ZnTe0.375S0.625–Si0.25Ge0.71875Sn0.03125 heterointerface, strained to Ge (110) | ML-HSE06 + spin-orbit coupling (remark: this method failed a lab check) | valence band offset E_v(ZnS0.625Te0.375) − E_v(Si0.25Ge0.71875Sn0.03125): -1.01 eV